Estimates for ideal, clean interfaces

* film of WC-type ZrTe (11-20) on tetragonal TaP (103): ML-predicted r²SCAN+rVV10 separation work 1.9 J/m2
* Pm-3m NbRh3(110) on P43212 Cu2S(100): ML-predicted r²SCAN+rVV10 (remark: this method failed a lab check: work of separation) separation work 2.5 J/m2
* film of hexagonal YCu5 (10-10) on anti-ThCr2Si2-type Gd2BiO2 (001): ML-predicted r²SCAN+rVV10 separation work 2.4 J/m2
* film of cubic PmPo (100) on cubic SrTe (100): ML-predicted r²SCAN+rVV10 (remark: this method failed a lab check: work of separation) separation work 0.9 J/m2